Properties predicted by machine learning for real and hypothetical materials

## trigonal Al4V [P-3], (01-11)-oriented surface
an ML model of the study of adsorption in HSE06 (starting from r2SCAN's structures) results
HSE06 adsorption energy of O: -1.9 eV

## cubic Rb2Te(111) on top of tetragonal Pb2ZrTiO6(100) [perovskite (110)]
ML-r2SCAN+rVV10 results
remark: this method failed a lab check
work of separation: 0.5 J/m2

## glassy CaO-TiO2 (molar ratio 61:39)
ML-r2SCAN+rVV10 results
remark: a learned potential made the glass
E_form: -3.3 eV atom⁻¹

## cubic TlCo2Cu [Fm-3m]
ML-r2SCAN, quasi-harmonic to first order results
direction-averaged linear expansion coefficient αL(300 K) computed with the r2SCAN functional: 19 ppm/°C